stack of two HfNbS4 monolayers by ML-r2SCAN+rVV10 (remark: this method failed a lab check) => separation energy per unit area 0.325 J m⁻²